ML estimates for materials that may not exist (not simulated directly).

Within ML-HSE06+D3, SnTh3Se6 [P-31m, #162] is found to have an atomic volume of 30 Å3/atom.
Cs2VTe3O12 [R-3m, #166] was studied in ML-r²SCAN, where its atomic volume equals 15 Å3/atom.